Machine-learning estimates, not calculations

IGZO in P2/m, no. 10, Na–Si complex (Na_In–Si_Ga), alloy with ordered site occupancy | ML-HSE06 hybrid DFT | binding energy (positive if they attract) (Fermi level at mid-gap) 0.78 eV